{"compound": "Y3Zn2Ga7", "space_group": "Cmmm", "method": "ML-DFT-r2SCAN", "energy of formation [eV/atom]": -0.55}
{"compound": "CaCu3Sn4O12", "space_group": "Im-3", "method": "ML-DFT-HSE06", "predicted band gap [eV]": 3.62}
{"compound": "(101̄2)-oriented Cu₅Al₃ surface", "space_group": "No. 164", "method": "ML-DFT-r2SCAN", "work function [eV]": 4.63}
{"compound": "Zn2Pt3O8", "space_group": "C2/m", "method": "ML-r2SCAN+U", "shear modulus [GPa]": 44.0}
{"compound": "(010)-oriented PRb₇Cl₂O surface", "space_group": "No. 6", "method": "ML-DFT-r2SCAN", "surface energy [J/m2]": 0.20}
{"compound": "Cu₃Au(111)–rutile-type SnO₂(110) interface", "method": "ML-r2SCAN+rVV10", "remark": "this method failed a lab check", "work of separation [J/m²]": 1.48}
{"compound": "La₆PSe₅", "space_group": "No. 12", "method": "ML-DFT-r2SCAN", "phonon-limited resistivity at 300 K [μΩ cm]": 26.7}
{"compound": "(101̄0)-oriented In₃Si₂ surface", "space_group": "No. 164", "method": "ML-DFT-r2SCAN", "work function [eV]": 4.09}
{"compound": "NiAl(110)–ζ-Fe2N-type V₂C(110) interface", "method": "ML-r2SCAN+rVV10", "remark": "this method failed a lab check", "work of separation [J/m²]": 3.55}
{"compound": "AuIn2 on AlN(000-1)", "method": "ML-r2SCAN with HSE06 band edges", "remark": "this method failed a lab check", "electron barrier [eV]": 3.39}
{"compound": "SmCo3Ga2", "space_group": "P6/mmm", "method": "ML-DFT-r2SCAN", "bulk modulus [GPa]": 121}
{"compound": "CoAu₃Be₂", "space_group": "No. 123", "method": "ML-DFT-r2SCAN", "shear modulus [GPa]": 45.6}